We used a machine-learned model to estimate what the named method would give for every value below; these are not calculations or measurements. Some random noise has been added.

We consider MgO(110) coated with Ru(0001), with 0.45 ML of zirconium at the boundary (remark: this method failed a lab check: a work of adhesion's change between two substrates), for which the ML-estimated r2SCAN+rVV10 interfacial work of separation (both surfaces relaxed, impurity retained by the one that binds it more strongly) is 3.0 J m⁻².
Evaluating the impurity-modified work of separation for a film of Cu(111) on ZrC(001) with 10.5 atoms of nitrogen per square nanometre at the interface (remark: this method has passed no lab check, and failed one on pairs that react) with ML-estimated r2SCAN+rVV10 gives about 1.5 J m⁻².
ML-estimated r2SCAN+rVV10 puts the relaxed separation energy per unit area for Ni(111) on ZrSiO4(101) with 6.8 atoms/nm² of nitrogen trapped beneath the film (remark: this method failed a lab check: a work of adhesion's change between two substrates) at about 1.3 J m⁻².
Based on ML-estimated r2SCAN+rVV10, the work of adhesion (energy per area to part the interface into relaxed surfaces, leaving the impurity where the energy is lower) for TaN-ended Ta2N(-12-11) coated with In(101), with 7.8 boron atoms per square nanometre at the boundary (remark: this method has passed no lab check, and failed one on pairs that react) is estimated at about 1.7 J m⁻².
If you need the relaxed film-substrate work of separation for MoB(110) coated with Ce(111), with 9.4 atoms of zirconium per square nanometre at the boundary (remark: this method has passed no lab check, and failed one on pairs that react), ML-estimated r2SCAN+rVV10 gives 2.6 J m⁻².
Density functional theory with ML-estimated r2SCAN+rVV10 puts the relaxed separation work for the Ag(111)/Mo-ended Mo2B(001) interface after the addition of 6.5 atoms of magnesium per square nanometre (remark: this method has passed no lab check, and failed one on pairs that react) at 2.6 J m⁻².
For a system consisting of the Fe(110)-on-TiN(001) interface carrying 13.1 sulfur atoms per square nanometre (remark: not checked against measurements), the ML-estimated r²SCAN separation energy per unit area (after relaxation, impurity kept on the side that minimizes the energy) is about 0.19 J m⁻².
Next is Au(001) bonded to ReB2(10-10) with chlorine at a dose of 4.6e14 cm^-2 in between (remark: this method has passed no lab check, and failed one on pairs that react), where ML-estimated r2SCAN+rVV10 puts the relaxed separation energy per unit area at 1.23 J m⁻².
The ML-estimated r²SCAN data give the relaxed separation work for Zn(0001) on C-ended WC(0001) with sulfur impurities at 3.9e14 cm⁻² where the two meet (remark: not checked against measurements) as about 1.9 J m⁻².
With the ML-estimated r2SCAN+rVV10 functional, the relaxed adhesion energy (work per area to split the interface, minimized over which surface keeps the impurity) for Pd(111) on baddeleyite-structured ZrO2(111) with oxygen at an areal density of 8.1 nm^-2 between them (remark: this method failed a lab check: a work of adhesion's change between two substrates) works out to 0.9 J m⁻².
For MgO(001) covered first with 3.8e14 atoms/cm² of aluminum and then with Au(001) (remark: this method failed a lab check: a work of adhesion's change between two substrates), the work of adhesion (energy per area to part the interface into relaxed surfaces, leaving the impurity where the energy is lower) at the ML-estimated r2SCAN+rVV10 level of theory is 0.86 J m⁻².
The relaxed work of adhesion that ML-estimated r²SCAN assigns to Ni(001) deposited over 3/4 ML of manganese on SrF2(111) (remark: not checked against measurements) is 0.57 J m⁻².
For a system consisting of Co(0001) on SrO-ended SrTiO3(001) with oxygen impurities at 7.9e14 cm⁻² trapped beneath the film (remark: not checked against measurements), the ML-estimated r²SCAN impurity-modified work of separation is 0.5 J m⁻².
As for Cu(001) in contact with TaSi2(0001) across an interface containing hydrogen impurities at 8.5e14 cm⁻² (remark: not checked against measurements), the relaxed film-substrate work of separation with ML-estimated r²SCAN comes out at 1.92 J m⁻².
The entry for Cu(001) in contact with corundum-structured Al2O3(11-20) across an interface containing 0.18 ML of chromium (remark: this method failed a lab check: a work of adhesion's change between two substrates) records the ML-estimated r2SCAN+rVV10 relaxed work of separation as 1.04 J m⁻².
The table lists the ML-estimated r2SCAN+rVV10 relaxed separation energy per unit area for the Tl(0001)/O-ended PtCoO2(0001) stack with 7.9e14 atoms/cm² of fluorine between the layers (remark: this method has passed no lab check, and failed one on pairs that react) as 2.1 J m⁻².
We report the ML-estimated r²SCAN relaxed work of separation (cost per unit area of detaching the film, with the impurity on the more favourable face) for the interface between RuAl(110) and LaScO3(001) containing an amount of silicon equivalent to 0.81 ML (remark: not checked against measurements) as 1.59 J m⁻².
